Surrogate-model predictions

formula & theory & remark & result \\
\hline
cubic BaS (100)/rhombohedral BaGeF6 (10-10) & ML-r2SCAN+rVV10 & - & work of interfacial separation 0.32 J m⁻² \\
P-3m1 Ta2C(0001) on R-3m Ba3Nb2O8(01-12) & ML-r2SCAN+rVV10 & this method failed a lab check: work of separation & work of interfacial separation 1.08 J m⁻² \\
Im-3m Ta(100) on P21/m Ta2Se3(10-1) & ML-r2SCAN+rVV10 & - & work of interfacial separation 2.31 J m⁻² \\
orthorhombic IrGe (101)/monoclinic Ni3Sn4 (20-1) & ML-r2SCAN+rVV10 & - & work of interfacial separation 2.32 J m⁻² \\
hexagonal Sc5Si3 (0001)/cubic ZnS (111)B & ML-r2SCAN+rVV10 & this method failed a lab check: work of separation & work of interfacial separation 2.27 J m⁻² \\
cubic Fe3Al (111)/cubic Cu3Au (111) & ML-r2SCAN+rVV10 & - & work of interfacial separation 3.02 J m⁻² \\
CuZn (110) bonded to ZnF2 (100) & ML-r2SCAN+rVV10 & this method has passed no lab check, and failed one on pairs that react & work of separation (WoS) 0.39 J m⁻² \\
Cd (0001) bonded to WSi2 (101) & ML-r2SCAN+rVV10 & this method has passed no lab check, and failed one on pairs that react & work of separation (WoS) 1.51 J m⁻² \\
P21/c LaTaO4(100) on Pnma LaRhO3(001) & ML-r2SCAN+rVV10 & - & work of interfacial separation 1.57 J m⁻² \\
trigonal Zr5Te6 (10-10)/tetragonal TiAl3 (101) & ML-r2SCAN+rVV10 & - & work of interfacial separation 1.85 J m⁻² \\
hexagonal PdTe (10-10)/orthorhombic ScGe2 (010) & ML-r2SCAN+rVV10 & - & work of interfacial separation 1.56 J m⁻² \\
hexagonal Dy (10-10)/hexagonal NbSe2 (0001) & ML-r2SCAN+rVV10 & - & work of interfacial separation 2.47 J m⁻² \\